A fitted model's guesses for materials that may not exist (not simulated directly)

ML-r2SCAN+rVV10 predicts that F-43m SiC(110) on P63/mmc WS2(0001) (remark: this method failed a lab check) has a work of separation of 0.34 J/m².
an ML model of a learned potential predicts that amorphous As₁₄Ga₇Te₇₉ has a density of 5.59 g/cm³.
ML-r2SCAN+rVV10 on a learned potential's paths predicts that Te migration by the interstitial mechanism in BeTe [F-43m] (path: the easiest) has a migration barrier of 0.17 eV.
ML-r2SCAN+rVV10 gives the (0001) surface of rhombohedral Ni₃AgAs₃ [R3̄m] a surface energy of 0.86 J/m².
ML-r2SCAN+rVV10 gives tetragonal CsNa₂SbSe₄ [I4̄2m] a shear modulus of 7.6 GPa.
ML-DFT (r2SCAN) predicts that Ca3ZnON2 [P4/mmm] has a static permittivity of 15.0.
ML-r2SCAN+rVV10 predicts that orthorhombic SrInP₂N₅ [P2₁2₁2₁] has an energy of formation of -0.84 eV per atom.
ML-DFT (r2SCAN) predicts that a neutral vacant indium site (VIn) in rhombohedral Sc₂In₂O [R3̄m] (In-rich) has a defect formation energy of 1.34 eV.
ML-DFT (r2SCAN) predicts that WZr2C2 [C2/c] has an estimated band gap of 0.00 eV.
ML-r2SCAN+rVV10 gives amorphous Al89Nb8W3 oxide (remark: a learned potential made the glass) a formation energy of -3.14 eV/atom.
ML-DFT (r2SCAN) predicts that the InAlP₂(110)–pentatungsten trisilicide interface has an interface energy of 1.56 J/m².
ML-r2SCAN+rVV10 gives the (1 0 1) surface of orthorhombic Sr₂AsO₃N [Pnma] a surface energy of 1.01 J/m².
ML-DFT (r2SCAN) predicts that the (0 0 1) surface of tetragonal Sr₅Ni₂Bi [I4/mcm] has a work function of 3.35 eV.
ML-r2SCAN+D3 predicts that amorphous Ga₁₂Se₈₈ (remark: a learned potential made the glass) has an estimated gap without tail states of 1.37 eV.
ML-DFT (r2SCAN) predicts that orthorhombic LaOTe [Cmce] has a static permittivity of 20.3.
ML-DFT (r2SCAN) predicts that a dilute V solute in Hf [Im-3m] has a heat of solution from its element of 0.50 eV.